Estimated by a model fitted to DFT

crystal  symmetry  system  theory  E_bind for Bi(Si)^1+ + P(C)^1+ → (Bi(Si)-P(C))^2+ (positive means attraction) [eV]
4H-SiC  P63mc  Bi on Si's site next to P on C's site  estimated DFT-HSE06  -0.66